| Formula | Symmetry | Functional | Result |
|---|---|---|---|
| Cu3NbS4(110)/HfS2(0001) heterojunction | - | ML-r²SCAN+rVV10 with HSE06 band edges | valence band offset (Cu3NbS4 relative to HfS2) 1.07 eV |
| Ti2Mn2V2SiO13 | I4/m | ML-HSE06 | estimated E_gap 2.26 eV |